Estimates, from a fitted model

K₃CeBr₆'s ML-estimated melting point is 871 K.

orthorhombic Cs₂PrBr₅ (Pnma)'s ML-estimated melting point is 988 K.